{"compound": "P63mc CdS(10-10) on R-3m CdCl2(0001)", "method": "ML-r2SCAN+rVV10", "remark": "this method failed a lab check", "work of separation [J/m²]": 0.21}
{"compound": "intermetallic YZr2Mn8Al", "space_group": "P3m1, #156", "method": "ML-r2SCAN meta-GGA", "plasma frequency [eV]": 1.32}
{"compound": "C14H8Cu2N6S", "space_group": "P-1, #2", "system": "N and S on each other's sites, charge: 0", "method": "ML-r2SCAN+rVV10", "energy to exchange two nearby atoms [eV]": 0.45}
{"compound": "erbium manganese rhodium boride Er2Mn3Rh4B6", "space_group": "R-3m, #166", "system": "Rh vacancy migration, path: the easiest", "method": "ML-r2SCAN on a learned potential's paths", "migration barrier [eV]": 2.58}
{"compound": "ZrSiS(001) contact to Mg2NF(001)", "method": "ML-r2SCAN+rVV10 with HSE06 band edges", "remark": "this method failed a lab check", "electron barrier [eV]": 2.82}
{"compound": "Ta5Ir2O12", "space_group": "C2/m", "method": "ML-DFT (PBEsol)", "formation energy [eV/atom]": -2.24}
{"compound": "Hf3Zr3In2Ag6", "space_group": "P2/m", "system": "(001) surface", "method": "an ML model of the study of adsorption in HSE06+D4 (starting from r2SCAN+rVV10's structures)", "adsorption energy of S by HSE06+D4 [eV]": -1.65}
{"compound": "BaNi3(CO3)4", "space_group": "R32, #155", "method": "ML-r2SCAN+U", "remark": "without LO-TO splitting", "highest zone-center phonon [cm-1]": 1526}